Estimates for ideal, clean interfaces

Within ML-estimated r²SCAN+rVV10, Cmcm SrSn(010) on P-6m2 NbN(10-10) is found to have a W<sub>sep</sub> of 1.33 J/m2. Within ML-estimated r²SCAN+rVV10, CoAl(110) on a RbLuO<sub>2</sub>(10-14) substrate (remark: this method failed a lab check: work of separation) is found to have a W<sub>sep</sub> of 0.57 J/m2. Cmcm ScGe2(001) on I4/mmm Mn3Ga(001) was studied in ML-estimated r²SCAN+rVV10, where its W<sub>sep</sub> equals 2.83 J/m2. Within ML-estimated r²SCAN+rVV10, F-43m ZnTe(110) on P-4m2 CdZnTe2(001) [zincblende (100)] is found to have a W<sub>sep</sub> of 0.24 J/m2. Within ML-estimated r²SCAN+rVV10, Pd<sub>7</sub>Se<sub>4</sub>(110) on a Cd(10-10) substrate is found to have a W<sub>sep</sub> of 2.08 J/m2. P42/mnm RuO2(100) on Cmcm ZrSi2(001) was studied in ML-estimated r²SCAN+rVV10, where its W<sub>sep</sub> equals 3.65 J/m2. Within ML-estimated r²SCAN+rVV10, CuAl(001) on a HoMg(100) substrate is found to have a W<sub>sep</sub> of 3.19 J/m2. Be(0001) on a SrBr<sub>2</sub>(100) substrate was studied in ML-estimated r²SCAN+rVV10 (remark: this method failed a lab check: work of separation), where its W<sub>sep</sub> equals 0.46 J/m2. BaSiF<sub>6</sub>(10-10) on a BaS(100) substrate was studied in ML-estimated r²SCAN+rVV10, where its W<sub>sep</sub> equals 0.31 J/m2. Within ML-estimated r²SCAN+rVV10, K<sub>2</sub>PdCl<sub>4</sub>(201) on a BaZrO<sub>3</sub>(110) substrate is found to have a W<sub>sep</sub> of 0.45 J/m2. Within ML-estimated r²SCAN+rVV10, Pt<sub>2</sub>Ge(10-11) on a TiAl(101) substrate is found to have a W<sub>sep</sub> of 3.77 J/m2. Within ML-estimated r²SCAN+rVV10, Zn(0001)/MoO<sub>2</sub>(100) (remark: this method has passed no lab check, and failed one on pairs that react) is found to have a W<sub>sep</sub> of 0.76 J/m2.